Approximate values: calculated results with some random noise added.

As for cubic CoSi2(110)/monoclinic Zn2V2O7(021) (remark: this method failed a lab check: work of separation), the ideal work of separation (W_sep) with approximate r2SCAN+rVV10 comes out at 1.7 J/m².
Approximate r2SCAN+rVV10 with HSE06 band edges VBO (BiTeCl − WTeSe) for WTeSe on BiTeCl (remark: unreliable, as it has next to no gap; this method failed a lab check: barrier for holes): about -1.5 eV.
Note that the approximate DFT-r2SCAN 3D migration barrier for Cr interstitial migration in lanthanum aluminate (LaAlO3) (R-3c, #167, rhombohedral, charge state +2, unpaired electrons: 4) is about 1.60 eV.
If you need the 3D migration barrier for V_{Si}-mediated N_{Si} diffusion in silicon (Si) (Fd-3m, #227, diamond-cubic, charge state -1, unpaired electrons: 2), approximate DFT-HSE06 gives about 2.8 eV.
With the approximate DFT-HSE06 functional, the binding energy of the complex (positive if bound) for neutral pair from neutral constituents for Y on Al's site next to Y on Al's site in alpha-Al2O3 (R-3c) works out to -0.1 eV.
We consider beryllium occupying Ge or Si lattice sites at the interface of Si0.75Ge0.25 on (001)-oriented silicon (1.69×10¹⁴ cm⁻²) (remark: the alloy is an ordered stand-in), for which the approximate DFT-HSE06 impurity energy at the interface relative to the Si interior is -0.3 eV.
Next is AgTaO3/SrGeO3 on SrTiO3(001), where approximate dielectric-dependent hybrid + spin-orbit coupling puts the VBO (AgTaO3 − SrGeO3) at 0.15 eV.
Checked the approximate r2SCAN (VASP, relaxed, force limit: 0.01) E_seg relative to the bulk for the Sb impurity occupying Si site 5 in layer 1 of an amorphous Ti0.50Si0.50 contact to Si (1 Ti and 4 Si neighbors, wide sample 6) and got -0.5 eV.
According to approximate DFT-r2SCAN, the E_rel (lowest found at r = 3.74 Å, q = +2, zero at the nearest pair) for a Ge dopant on a Ga site complexed with an O dopant on a N site in alpha-gallium nitride equals -0.31 eV.
For a Ba dopant on a Hf site in monoclinic hafnium oxide (P21/c, #14), the metastable charge-state transition level (−/2−) referenced to the VBM expected from approximate DFT-r2SCAN is 0.77 eV.
Going by approximate DFT-r2SCAN, the metastable charge-state transition level (−/2−) referenced to the VBM for interstitial N in monoclinic HfO2 (P21/c) (remark: N_i can rearrange into a lower defect) should be 3.2 eV.
The metastable charge-state transition level (0/−) under the CBM that approximate DFT-HSE06 assigns to Al on Hf's site next to interstitial Cu in monoclinic HfO2 (P21/c) is 0.8 eV.
For the formation energy of a vacancy of V_{Ti}-mediated Pd_{Ti} diffusion in titanium (Ti) (P63/mmc, #194, hcp), approximate DFT-r2SCAN yields 2.97 eV.
The table lists the approximate DFT-HSE06 total energy with the impurity replacing Ge in the first atomic layer of Ge minus that with it at the main interface site for the Si0.5Ge0.5/Ge(001) heterojunction with an interfacial Ge or Si atom replaced by B (1.55×10¹⁴ cm⁻²) (remark: the alloy is an ordered stand-in) as about 0.01 eV.
Approximate DFT-r2SCAN | C on O's site next to Sr on Hf's site in HfO2 (Pca21) | E_rel (lowest found at r = 4.0 Å, q = -4, zero at the nearest pair) | about -1.1 eV
